formula; space group; theory; mean lattice thermal conductivity with one isotope of each element at 300 K by the Boltzmann equation in r2SCAN [W/(m K)]
AsSe2; P21; ML-r2SCAN+rVV10; 1.00